A fitted model's guesses (not calculations)

a-Si₀.₇₇Ca₀.₁₆Al₀.₀₇O₁.₈₀₅ was studied in ML-r2SCAN (remark: a learned potential made the glass), where its static dielectric constant equals 5.4.